## Sr2Pd12Sn7 [No. 147]
ML-r2SCAN meta-GGA results
mass density: 9.3 g/cm3

## TmInGe [No. 62]
ML-r2SCAN meta-GGA results
Poisson's coefficient ν: 0.318

## Cu6TaVTe8 [No. 115]
ML-r2SCAN meta-GGA results
maximum squared thickness-shear coupling factor: 0.6 %

## Ba3Fe2O6 [No. 139]
ML-HSE06 hybrid DFT results
linear birefringence: 0.102

## Hf2Ti3NbN6 [No. 12]
ML-r2SCAN meta-GGA results
interband imaginary permittivity ε″ at 1.25 eV: 17.5

## Nb4GaSC2 [No. 187]
ML-r2SCAN meta-GGA results
minimum unscreened plasma frequency: 2.72 eV

## BaFe2(AsO4)2 [No. 14]
ML-r²SCAN+U and HSE06 results
total infrared intensity: 7102 km/mol

## CdSnF4 [No. 15]
ML-r²SCAN shifted to the HSE06 gap results
birefringence at 589 nm: 0.049